Surrogate-model predictions

Calculations on migration of interstitial Bi in InP [F-43m] (zinc-blende, charge +1) with surrogate r2SCAN yield a rate-limiting migration barrier of 0.94 eV.
With ML-r2SCAN, we obtain for Br on O moving with a neighbouring V_O [+1] in rutile GeO2 a migration barrier of 3.63 eV.
With ML-estimated HSE06, we obtain for Te-site F with an adjacent Te vacancy, q = +3 in ZnTe [F-43m] (zinc-blende) a rate-limiting migration barrier of 1.35 eV.
Calculations on the complex formed by interstitial vanadium and substitutional Ga in c-elemental silicon with ML-DFT-HSE06 yield a binding energy for (Ga$_\text{Si}$-vanadium$_\text{i}$)$^{1+}$ from Ga$_\text{Si}^{1-}$ + vanadium$_\text{i}^{2+}$ (energy released on pairing) of 1.1 eV.